Estimates for ideal, clean interfaces

## Ti (0001) coating on MoN (101̄0) (δ-MoN type)
surrogate r2SCAN+rVV10 results
remark: this method has passed no lab check, and failed one on pairs that react
interface separation energy: 4.96 J m⁻²

## PbBr₂ (101) [Pnma] with a Rb₂ZnCl₄ (010) [Pnma] overlayer
surrogate r2SCAN+rVV10 results
work of separation per unit area: 0.36 J m⁻²